Rough figures, taken from calculations and perturbed at random

approximate HSE06 run on wurtzite GaN, Mn_Ga substitutional defect with Sn substituting for Ga as its nearest neighbour finished: transition level for +2/+1 relative to the VBM = 0.42 eV
approximate HSE06 run on wurtzite AlN (P63mc), Al vacancy and the Zr_Al substitutional defect on neighbouring sites finished: ε(-1/-2) above the valence band maximum = 3.05 eV
approximate HSE06 run on monoclinic HfO2 (P21/c), In on Hf's site next to In on Hf's site finished: binding energy of the neutral pair = 1.38 eV
approximate HSE06 run on monoclinic ZrO2, nearest-neighbor pair of a Sc atom occupying a Zr site and a Ca atom occupying a Zr site (remark: the host may rearrange around Ca_Zr–Sc_Zr(0); the host may rearrange around Ca_Zr(0)) finished: fixed-charge binding energy (q = 0) = 0.85 eV